- GaAs/AlAs0.1875P0.8125 on InP(110): ML-HSE06 + spin-orbit coupling (remark: this method failed a lab check) conduction-band edge of the second layer above that of the first layer 0.29 eV